Estimates for ideal, clean interfaces

When the TaGe2(0001)/PdAs2(111) interface is calculated with ML-estimated r²SCAN+rVV10, the interface separation energy is 2.53 J/m^2.

We ran ML-estimated r²SCAN+rVV10 on the Fe3Al2Si4(021)/MgF2(101) interface (remark: this method failed a lab check: work of separation) and found that its interface separation energy is 0.63 J/m^2.

When the Mo(110)/NbSe3(10-1) interface is calculated with ML-estimated r²SCAN+rVV10, the interface separation energy is 1.98 J/m^2.

We ran ML-estimated r²SCAN+rVV10 on Nb(110) on Y2SiO5(001) (X2 oxyorthosilicate structure) (remark: this method failed a lab check: a work of adhesion's change between two substrates) and found that its work of interfacial separation per unit area is 1.41 J/m^2.